Output of a DFT surrogate for materials that may not exist (not simulated directly):

Ca2CuMgGe2F14 [P-1]
functional: ML-r2SCAN+U
Pugh ratio (K/G): 2.09